Estimated by a model fitted to DFT

{"compound": "tetragonal TaTe4(100)/L10 MnPt(101)", "method": "ML-r²SCAN+rVV10", "work of separation [J/m^2]": 1.28}